To the reader: each result here is what a machine-learned model estimates the named functional would give, not a calculation or measurement. Some random noise has been added.

With ML-estimated r2SCAN+rVV10, the impurity-modified work of separation for Re(0001) on TiC(110) (rock salt structure) with 7.6 atoms of H per square nanometre trapped beneath the film (remark: this method has passed no lab check, and failed one on pairs that react) is about 4.1 J/m2.
If ML-estimated r2SCAN is used for the amorphous Al2O3/Si(001) interface with substitutional Ga (remark: an idealized interface; a learned potential made the glass), the resulting energy of segregation (dopant at the optimal interface site minus dopant in the semiconductor) is -0.3 eV.
We consider a single Ru interstitial at the junction of LuSi and SiGe(001) (remark: an idealized interface), for which the ML-estimated r2SCAN segregation energy (dopant energy at the best interface site minus that inside the semiconductor) is -1.3 eV.
For the best-site segregation energy for a single Cl interstitial at the junction of HfNi2Si2 and Si(001) (remark: an idealized interface), the ML-estimated r2SCAN value is about -3.5 eV.
Going by ML-estimated r2SCAN, the dopant segregation energy (best interface site relative to the semiconductor interior, negative if the interface is preferred) for the ErBi (relaxed from COD 1539423)/Si(111) heterointerface hosting the B-on-Si substitution (remark: an idealized interface) should be about -0.7 eV.
In ML-estimated r2SCAN, the segregation energy (minimum dopant energy over interface sites minus its energy within the semiconductor) associated with an interface between Os and Ge(001) containing the F_i defect (remark: an idealized interface) is about -0.91 eV.
System: the Pt_Ce substitutional defect immediately neighbouring a vacancy on the Ce sublattice in CeO2 (Fm-3m); functional: ML-estimated HSE06; binding energy (drop in energy from two distant neutral defects to one neutral pair): about -0.3 eV.
ML-estimated HSE06 defect-pair binding energy (all species neutral, positive for attraction) for SiGe, ordered as zinc blende (the real alloy is random) containing the Cr_Si substitutional defect and the Fe-on-Si substitution as nearest neighbours: about 0.3 eV.
The ML-estimated HSE06 number for the binding energy (cost of moving the two defects far apart, all species neutral) of Ag at an interstitial site directly beside one Sc atom in an interstitial position in SiGe is 1.3 eV.
ML-estimated r2SCAN | an interface between NiSi and Ge(001) containing one C atom in an interstitial position (remark: an idealized interface) | segregation energy per atom (most stable interface position minus a position inside the semiconductor) | -1.8 eV
